Estimates for ideal, clean interfaces

Within ML-predicted r²SCAN+rVV10, C(0001) [P63/mmc]/Ti3AlC(100) [Pm-3m] is found to have an interface separation energy of 0.86 J m⁻².